Estimates, from a fitted model

# ML-estimated cell parameter c [Å]; ML-estimated ΔH_f [eV/atom]; ML-estimated atomic volume Ω [Å³]; ML-estimated melting point [K]
Yb0.86Y0.14VO4 (space group No. 141), 6.40, -3.15, 12.99, 2071
LuNa3O8P2 (space group No. 164), 7.04, -2.90, 12.35, 1525
Ba3Ni1.5Al0.5O7 (space group No. 139), 15.93, -2.33, 15.25, 1605
GeTbZr (space group No. 129), 8.70, -0.82, 22.9, 2179
Ga2Y3 (space group P4/mbm), 6.58, -0.64, 25.9, 1505
Ba1.17Sr1.83Ta2O8 (space group No. 166), 26.92, -3.29, 15.10, 2004
K3Li3Nb8P4.4Bi0.6O35 (space group No. 155), 11.70, -2.69, 13.37, 1368
Ta2V1.77Si2.23 (space group P63/mmc), 5.32, -0.60, 14.53, 2496
CFLiNiO3 (space group No. 188), 9.70, -1.90, 9.91, 1184
HfCe3As5 (space group P63/mcm), 6.62, -1.40, 23.0, 2020
Cu2MgO6W (space group No. 87), 8.33, -1.85, 10.95, 1646
Pt0.8Re0.2 (space group P63/mmc), 4.909, -0.07, 14.82, 2003
B2NPd2Y (space group No. 139), 9.60, -0.79, 12.35, 1832
Ti3V4 (space group No. 148), 8.51, -0.02, 15.41, 1614
Sr2CrFePO3 (space group P4/nmm), 13.19, -2.24, 14.66, 1908
Pr0.0398Mg3Bi0.4577Sb1.4925Te0.01 (space group P-3m1), 8.06, -0.48, 26.5, 1229